Calculated results with some random noise added

- monoclinic HfO2, Ba on Hf's site next to a vacancy of O: approximate HSE06 (remark: at or just beyond a band edge in HSE06) -3/-4 charge-state transition energy above the VBM 6.12 eV
- 4H-SiC, complex of a Mg_Si substitution and S on the C site: approximate HSE06 (remark: at or just beyond a band edge in HSE06) thermodynamic charge transition level (+2/+1) from the valence band -0.1 eV
- α-quartz SiO2 in P3221, complex of interstitial H and the Sn_Si substitutional defect at nearest-neighbour separation: approximate HSE06 ε(+1/0) above the valence band maximum 4.08 eV
- monoclinic ZrO2, nearest-neighbour configuration of the O monovacancy and the V_O defect: approximate HSE06 transition level above valence band (-1/-2) 5.11 eV